Surrogate-model predictions

Calculations on Fd-3m Co3O4(100) covered by P-6m2 NbN(10-10) with ML-r2SCAN+rVV10 (remark: this method failed a lab check: work of separation) yield an ideal work of separation (W_sep) of 2.8 J m⁻².
With ML-r2SCAN+rVV10, we obtain for Fm-3m LaBi(100) covered by P63/mmc Be(0001) an ideal work of separation (W_sep) of 1.4 J m⁻².
With ML-r2SCAN+rVV10, we obtain for Pm-3m BaMoO3(100) on Pmmn CuTe(001) an ideal work of separation (W_sep) of 1 J m⁻².
With ML-r2SCAN+rVV10, we obtain for Pm-3m YbIn(100) covered by P63/mmc Nb2GaC(0001) an ideal work of separation (W_sep) of 3.4 J m⁻².
With ML-r2SCAN+rVV10, we obtain for P-43n Ag3PO4(110) on I-42d CuGaTe2(110) an ideal work of separation (W_sep) of 0.8 J m⁻².
With ML-r2SCAN+rVV10, we obtain for Fm-3m NiSi2(111) covered by I4/mcm Fe2B(101) an ideal work of separation (W_sep) of 3.7 J m⁻².
With ML-r2SCAN+rVV10, we obtain for Im-3m W(110) on Fm-3m BaS(100) (remark: this method failed a lab check: work of separation) an ideal work of separation (W_sep) of 1.2 J m⁻².
Calculations on R-3m Ti5Al2C3(0001) covered by P6/mmm LaGa2(10-11) with ML-r2SCAN+rVV10 yield an ideal work of separation (W_sep) of 2.9 J m⁻².
Calculations on P6222 NbSi2(10-10) covered by Cmcm Pd3Te2(010) with ML-r2SCAN+rVV10 yield an ideal work of separation (W_sep) of 3 J m⁻².
With ML-r2SCAN+rVV10, we obtain for the Pb(001)/Ca-terminated orthorhombic perovskite-structured CaZrO3(010) interface (remark: this method failed a lab check: a work of adhesion's change between two substrates) a separation work of 0.6 J m⁻².
With ML-r2SCAN+rVV10, we obtain for Pm-3m LuPd(110) covered by P63/mmc NiAs(10-11) an ideal work of separation (W_sep) of 2.8 J m⁻².
With ML-r2SCAN+rVV10, we obtain for the Bi(0001)/fluorite-structured NiSi2(111) interface (remark: this method has passed no lab check, and failed one on pairs that react) a separation work of 0.6 J m⁻².
With ML-r2SCAN+rVV10, we obtain for R3m InSe(0001) on P63/mmc Sc2O2S(0001) an ideal work of separation (W_sep) of 0.2 J m⁻².
With ML-r2SCAN+rVV10, we obtain for P63/mmc MoSe2(0001) covered by P63/mcm Hf5Ge3(10-10) (remark: this method failed a lab check: work of separation) an ideal work of separation (W_sep) of 1.5 J m⁻².
Calculations on P4/mmm CuAu(101) covered by I4/mcm Mo5Si3(110) with ML-r2SCAN+rVV10 yield an ideal work of separation (W_sep) of 3.2 J m⁻².
With ML-r2SCAN+rVV10, we obtain for Fm-3m Li3Sb(110) on R-3m RbLaO2(10-14) an ideal work of separation (W_sep) of 0.5 J m⁻².
With ML-r2SCAN+rVV10, we obtain for P63mc GaN(10-10) covered by Fm-3m Rb2TeCl6(100) an ideal work of separation (W_sep) of 0.5 J m⁻².
With ML-r2SCAN+rVV10, we obtain for I4/mmm ZrAl3(001) covered by Pnma FeB(210) an ideal work of separation (W_sep) of 3.4 J m⁻².
Calculations on P3121 Se(10-10) covered by Im-3m Mo(111) with ML-r2SCAN+rVV10 (remark: this method failed a lab check: work of separation) yield an ideal work of separation (W_sep) of 3.6 J m⁻².
Calculations on the Ni(111)/TiSi-terminated Mn5Si3-structured Ti5Si3(0001) interface with ML-r2SCAN+rVV10 (remark: this method has passed no lab check, and failed one on pairs that react) yield a separation work of 4.3 J m⁻².
With ML-r2SCAN+rVV10, we obtain for the Ti(0001)/rock salt-structured TiC(110) interface (remark: this method has passed no lab check, and failed one on pairs that react) a separation work of 5.7 J m⁻².
Calculations on Fd-3m YRh2(111) on R-3 ScCl3(0001) with ML-r2SCAN+rVV10 (remark: this method failed a lab check: work of separation) yield an ideal work of separation (W_sep) of 0.9 J m⁻².
With ML-r2SCAN+rVV10, we obtain for Cmcm LaRh(010) covered by Fm-3m Ca(110) an ideal work of separation (W_sep) of 1.2 J m⁻².
With ML-r2SCAN+rVV10, we obtain for Pbam Bi2Al4O9(001) on P4mm BaTiO3(100) an ideal work of separation (W_sep) of 1 J m⁻².